Pd-Pb-Hf compound Pd5PbHf2 (space group No. 8) | ML-DFT (r2SCAN) | modulus of rigidity (G) 42 GPa
Lu3Co2Si3 (space group Cmcm) | ML-DFT (r2SCAN) | modulus of rigidity (G) 82 GPa